Estimated by a model fitted to DFT

SiC [F-43m], Ru migration by the vacancy mechanism, 3C, on Si's site, paired with a vacancy of Si, charge +1 / ML-estimated r2SCAN / migration barrier 5.36 eV